Calculated results with some random noise added

monoclinic HfO2 [P21/c], F on O's site next to Nb on Hf's site
functional: approximate HSE06
remark: some electrons of F_O–Nb_Hf(-3) may be the host's own
binding energy (positive if they attract) (F_O(-1) + Nb_Hf(-1) + e⁻ → F_O–Nb_Hf(-3)): 0.3 eV